Output of a DFT surrogate for known or invented materials

ML-r2SCAN+rVV10 gives a Bi(0001) coating on TiN(110) (remark: this method failed a lab check) a work of separation of 1.2 J/m².

ML-r2SCAN+rVV10 gives a RuAl(110) coating on ε-TaN-structured TaN(11−20) (remark: this method failed a lab check) a work of separation of 2.9 J/m².

ML-r2SCAN+rVV10 gives an Y(0001) coating on LaScO3(010) (remark: this method failed a lab check) a work of separation of 2.4 J/m².

ML-r2SCAN+rVV10 gives a Ce(111) coating on C54-structured TiSi2(001) (remark: this method failed a lab check) a work of separation of 3.0 J/m².